Neural-network predictions for possibly hypothetical materials (not first-principles results)

[ML-DFT (r2SCAN)] LiBaCaInF₆ (F4̄3m, cubic): energy of formation = -3.4 eV/atom
[ML-DFT (r2SCAN)] crystalline Mo₃Ir on a-HfO₂, with 7 interfacial O atoms per nm² (remark: a learned potential made the glass; this method failed a lab check): effective work function = 4.8 eV
[ML-r2SCAN+rVV10 with HSE06 band edges] Fm-3m ThN(100) on F-43m GaAs(100) (remark: this method failed a lab check): electron barrier = 0.6 eV
[ML-DFT (r2SCAN)] ScLuCo₂C₂ (P4̄m2, tetragonal), (112) facet: work function = 3.6 eV
[ML-DFT (r2SCAN)] Mg₈Be₁₆Se₂₁S₃ (P6₃mc, hexagonal), temperature: 300: mean lattice thermal conductivity with one isotope of each element at 300 K by the Boltzmann equation in r2SCAN = 15 W/(m K)
[ML-DFT (r2SCAN)] Al6Zn2Pd3Rh9 (R-3m): bulk modulus = 204 GPa
[ML-DFT (r2SCAN)] Ag3P11 (Cm), P and Ag on each other's sites, charge: 0: energy to exchange two nearby atoms = 2.1 eV
[ML-DFT (r2SCAN)] YRh on BAs(110): interface energy = -0.1 J/m²
[ML-r2SCAN+rVV10] amorphous Si44Mg26B24Ti6 oxynitride with 38% N (remark: a learned potential made the glass): Young's modulus = 116 GPa
[ML-hybrid DFT (HSE06)] La2CoRhSi4 (Amm2): predicted band gap = 0.0 eV
[ML-r2SCAN+rVV10 with HSE06 band edges] Pb(001)/YF₃(111) (β-YF3 structure) interface: electron barrier = 4.0 eV
[ML-r2SCAN with HSE06's shift] melt-quenched amorphous As₂₂Hf₄₇Se₃₁ (remark: a learned potential made the glass; this method failed a lab check): predicted Tauc gap = 2.4 eV
[ML-hybrid DFT (HSE06)] BaHf(SbO₄)₂ (C2/m, monoclinic): static permittivity = 12
[ML-DFT (r2SCAN)] Ba₂PoO₅ (C2/c, monoclinic): mean electron mass = 0.7 m_e
[an ML model of the study of a defect (r2SCAN, against HSE06's band edges)] HfSnO4 (Cmmm), interstitial H (remark: further charges may be stable): defect's formation energy in mid-gap, under the growth that favours it = 0.1 eV
[ML-hybrid DFT (HSE06)] Sr₃Ga₂S₆ (C2/c, monoclinic): electronic permittivity = 4.6